Estimates, from a fitted model

Li12RhS3Br9 sample notes — ML-estimated refraction index should be 1.87.